Estimates, from a fitted model

# ML-estimated C11 [GPa]; ML-estimated thermal conductivity [W/(m K)]; ML-estimated elastic modulus E [GPa]
Fe0.86Mn0.14 = 204, 36, 199
TbSiNi2B2 = 284, 22, 222
Br3Sc = 39.2, 1.7, 25.9
La2C0.8793Si2.0517 = 136, 4.0, 120
Cu3Sc2(SiO4)3 = 246, 4.6, 179
Mn2.33Ni0.1Fe0.47Ca0.12Al1.98Si3O12 = 307, 4.3, 235
Ni0.18Au0.82 = 203, 110, 103
Cd0.6Mg0.4 = 75, 63, 56
K2.25Li0.75N = 37.3, 2.0, 22.2
Mo2.7Co0.3P = 377, 10, 296
Ti0.44As0.56 = 185, 4.9, 161
Sm0.9Ba0.1F3 = 148, 2.2, 104
Ge0.8Sn0.2 = 115, 7.9, 95
Fe0.5Mn0.5 = 192, 28, 212
TaPt = 459, 38, 321
KO3F = 24.0, 1.1, 19.2
Cs2AgBi0.9Ti0.1Cl6 = 43.5, 0.39, 24.9
Yb5Cr4Co17Si6 = 254, 7.9, 199
NbTiAl = 200, 14, 168
Nb2O = 377, 25, 275
SbRu2 = 293, 9, 188
FeIn2O4 = 212, 7.4, 143
Sr3Mg4SiC6O21 = 201, 2.6, 109
K2RbBiCl6 = 29.2, 0.50, 19.4